| Formula | Symmetry | Case | Method | Remark | Result |
|---|---|---|---|---|---|
| Pm-3m CoAl(111) on R-3m RbErO2(10-14) | - | - | ML-r2SCAN+rVV10 with HSE06 band edges | this method failed a lab check; 4f levels left out | φBn 1.48 eV |
| Zr3P | Pm-3n | - | ML-r²SCAN | without LO-TO splitting | top zone-centre optical mode 264 1/cm |
| Ti2ZnBaN4 | P213 | (210) face, from the bulk band edges | ML-r²SCAN | - | E_vac − E_VBM 3.96 eV |
| Nb2BaO6 | Pbam | vacant Ba site (Va_{Ba}), in the growth limit that most favours this defect | ML-r2SCAN with HSE06 band edges | further charges may be stable | E_form (EF at midgap) 1.36 eV |
| Mg2PH17N4F10 | P312 | - | ML-r2SCAN+rVV10 | - | hole effective mass 9.8 m_0 |
| LiSi2N3 | Cmc21 | O-on-N substitution (O_{N}), in the growth limit that most favours this defect | ML-r2SCAN with HSE06 band edges | further charges may be stable | E_form (EF at midgap) 0.76 eV |
| CoW2TaB3 | Cmcm | (130) face | ML-r²SCAN | - | WF 4.77 eV |
| YKF5 | C2/c | (10-2) face, from the bulk band edges | ML-HSE06 | - | E_vac − E_VBM 9.75 eV |
| Sc3AsO6 | P21/m | (210) surface, from the bulk band edges | ML-HSE06 | - | E_vac − E_VBM 6.49 eV |
| Ba6PtZn | P-31c | (10-10) surface | an ML model of the study of adsorption in HSE06 (starting from r2SCAN's structures) | - | CO adsorption energy (HSE06) -1.15 eV |
| TiPd5Ge | P4/mmm | (001) surface | ML-r²SCAN | - | WF 4.99 eV |
| In2Mn3Li3 | Cmmm | (111) face | ML-r²SCAN | - | WF 3.42 eV |
| LiSeO5Sb | Pc | - | ML-HSE06 | - | estimated energy gap 4.78 eV |
| a-(In2O3)0.515(SiO2)0.485 | - | - | ML-r2SCAN+rVV10 | a learned potential made the glass | ΔEf -2.20 eV atom⁻¹ |
| Ta5MgDy5Ca | Cmmm | - | ML-r²SCAN | - | G 27.7 GPa |
| LaCoTeO6 | P312 | - | ML-r²SCAN | - | ion-clamped dielectric constant 4.42 |